Surrogate-model predictions

estimated HSE06 hybrid DFT gives a substitutional Lu impurity at the Hf site adjacent to a substitutional Sr impurity at the Hf site (Lu_Hf–Sr_Hf) in HfO2 (Pca2_1) a binding energy (Lu_Hf[−] + Sr_Hf[+] ⇌ (Lu_Hf-Sr_Hf)[0], energy released on pairing) of 0.4 eV. estimated HSE06 hybrid DFT gives vacancy-mediated vanadium diffusion on the Si sublattice in 3C-SiC (charge state -2) a migration barrier of 3.89 eV.